Machine-learning estimates for materials that may not exist:

Calculations on BeLuTlF6 in P21/m with ML-r2SCAN + spin-orbit coupling yield a spin splitting Δ_CB of 0 meV.
With ML-r2SCAN+U, we obtain for KNpO11V3 in C222 a mass density of 3.7 g/cm3.
With ML-r2SCAN, we obtain for AgPd6Rh5 in Cmmm a density of electronic states at ε_F of 1.2 per eV per atom.
Calculations on GeSeS in P42mc with ML-r2SCAN yield an elastic tensor component C11 of 82 GPa.